{"compound": "4H-SiC(0001)/rhenium monosilicide interface", "method": "ML-r2SCAN with HSE06 band edges", "remark": "this method failed a lab check", "n-SBH [eV]": 1.31}
{"compound": "Cd2SeTe(001)/lutetium diboride interface", "method": "ML-r2SCAN with HSE06 band edges", "remark": "this method failed a lab check", "n-SBH [eV]": -0.07}
{"compound": "4H-SiC(0001)/ScRe2 interface", "method": "ML-r2SCAN with HSE06 band edges", "remark": "this method failed a lab check", "n-SBH [eV]": 0.92}
{"compound": "YC2 on β-Ga2O3(100)", "method": "ML-r2SCAN with HSE06 band edges", "remark": "this method failed a lab check", "n-SBH [eV]": 0.04}
{"compound": "AuAl2 on GaN(000-1)", "method": "ML-r2SCAN with HSE06 band edges", "remark": "this method failed a lab check", "n-SBH [eV]": 1.05}
{"compound": "AlGaN2(000-1)/ScPd2Ga interface", "method": "ML-r2SCAN with HSE06 band edges", "remark": "this method failed a lab check", "n-SBH [eV]": 1.60}
{"compound": "H-terminated diamond(111)/Hf2Pd interface", "method": "ML-r2SCAN with HSE06 band edges", "remark": "this method failed a lab check", "n-SBH [eV]": 4.64}
{"compound": "diamond(001)/cobalt disilicide interface", "method": "ML-r2SCAN with HSE06 band edges", "remark": "this method failed a lab check", "n-SBH [eV]": 4.60}